Estimated by a model fitted to DFT

Calculations on Pm-3m YAg(110) on P4/nmm CuMnAs(001) with estimated r2SCAN+rVV10 yield a separation work of 3 J m⁻².

With estimated r2SCAN+rVV10, we obtain for a Mo₂C(010)/AlInN₂(010) [wurtzite (10-10)] junction (remark: this method failed a lab check: work of separation) a separation work of 3.2 J m⁻².

Calculations on a Rb₂S(110)/rhombohedral LaAlO₃(011̄2) junction with estimated r2SCAN+rVV10 yield a separation work of 1 J m⁻².

Calculations on P63/mmc Hf(0001) on Pm-3m NiAl(111) with estimated r2SCAN+rVV10 yield a separation work of 4.3 J m⁻².

With estimated r2SCAN+rVV10, we obtain for an YbIn(100)/NbSi₂(101̄0) junction a separation work of 2.4 J m⁻².

With estimated r2SCAN+rVV10, we obtain for a Nb₃Pt(100)/polar orthorhombic ZrO₂(100) junction (remark: this method failed a lab check: work of separation) a separation work of 2.8 J m⁻².

Calculations on a ZrPtGe(100)/Ga₂AsP(100) [zincblende (110)] junction with estimated r2SCAN+rVV10 (remark: this method failed a lab check: work of separation) yield a separation work of 2.6 J m⁻².

Calculations on BN(110) (zinc blende type) covered by TiAl(101) with estimated r2SCAN+rVV10 (remark: this method failed its lab check) yield an ideal work of separation (W_sep) of 2.3 J m⁻².